Rough figures, taken from calculations and perturbed at random

approximate HSE06 gives the 1NN complex of the La_Hf substitutional defect with Ba at a site normally held by Hf in monoclinic HfO2 (P21/c) (remark: the host may rearrange around Ba_Hf–La_Hf(-1)) a transition level above valence band (-1/-3) of 1.27 eV.

approximate HSE06 gives N on O's site next to a vacancy of O in argutite (GeO2) (remark: N_O–v_O(+4) may not be converged) a +4/+2 transition level relative to the CBM (downward) of 3.44 eV.

approximate HSE06 predicts that a B_Ga substitution paired with a sulfur atom occupying an arsenic site in zinc-blende GaAs has a fixed-charge binding energy (q = +1) of -0.38 eV.

approximate HSE06 predicts that the C_P-Mg_In complex in zinc-blende InP (F-43m) has a binding energy (positive if they attract) (C_P(-1) + Mg_In(-1) → C_P–Mg_In(-2)) of -0.19 eV.

approximate HSE06 predicts that N on the O sublattice paired with Al occupying one Si site at nearest-neighbour distance in zircon (ZrSiO4) (remark: the host may rearrange around N_O(+4)) has a binding energy of the +3 complex of 3.91 eV.

approximate r2SCAN predicts that substitutional La on the Ga sublattice diffusing with a Ga vacancy [-3] in GaP (zinc-blende) (remark: The r2SCAN search in 216 sites also met a path whose top is at only about 2.2 eV) has a migration enthalpy (in all three dimensions) of 3.11 eV.

approximate r2SCAN gives Mn on interstitial sites with charge +2 in InGaAs2 (P-4m2) (ordered zinc-blende, unpaired electrons: 5) a kinetic barrier to long-range diffusion (within the (0 0 1) plane) of 1.36 eV.

approximate HSE06 predicts that the Mg_Al substitutional defect as a nearest neighbour of the C_N substitutional defect in wurtzite AlN has a ε(0/-1) measured down from the conduction band edge of 4.04 eV.

approximate HSE06 predicts that C replacing an Al atom paired with a Ge_Al substitution in α-Al2O3 (remark: C_Al–Ge_Al(-2) has rearranged away from the named sites; the host may rearrange around C_Al–Ge_Al(-2); C_Al–Ge_Al(-3) has rearranged away from the named sites; the host may rearrange around C_Al–Ge_Al(-3)) has a -2/-3 level below the conduction band minimum of 1.33 eV.

approximate HSE06 gives the V_Al-H_i complex in rhombohedral LaAlO3 (remark: the host may rearrange around v_Al–H_i(0)) a ε(0/-2) measured down from the conduction band edge of 4.61 eV.

approximate HSE06 gives a complex of strontium replacing a zirconium atom and strontium substituting for zirconium in monoclinic ZrO2 (remark: the host may rearrange around Sr_Zr–Sr_Zr(0); the host may rearrange around Sr_Zr(+2)) a binding energy (Fermi level at the host's own trapped hole's level) of 0.55 eV.

approximate HSE06 predicts that the O_i-O_i pair in beta-Ga2O3 (C2/m) has a binding energy for O_i(+1) + O_i(+1) → O_i–O_i(+2) of -0.1 eV.